| formula | space group | theory | resistivity times mean free path along worst axis [×10⁻¹⁶ Ω m²] |
|---|---|---|---|
| Ba12Cd5Ag | Cm | ML-r2SCAN+rVV10 | 80 |